Estimates, from a fitted model

For each compound: ML-estimated fundamental band gap [eV]; ML-estimated high-frequency dielectric constant; ML-estimated thermal conductivity [W/(m K)]
Rb2AgBiBr6 | 2.1 4.6 0.366
K₃Rb₄Tl₃Se₂O₁₁ | 3.1 3.0 0.74
CuP3 | 1.3 13 6.4
Ge₄PbTe₃ | 0.46 30 0.90
CsYZnS₃ | 3.3 4.5 1.31
Li₁.₉₄₁Si₁.₉₄₁B₀.₀₉O₄.₉₁ | 8.1 2.4 4.47
CaPt₂.₇₆Zn₀.₂₄O₄ | 0.61 9 5.5
La₀.₈Nd₁.₂O₃ | 5.0 4.3 2.01